A fitted model's guesses for known or invented materials (not first-principles results).

According to ML-r²SCAN, Pb2Sb5O9Br (Pnn2) has a ΔE_f with SOC of -1.34 eV per atom.
At the ML-r²SCAN+U level, AcNi4O8 (C2/m) shows a ΔE_f with SOC of -1.50 eV per atom.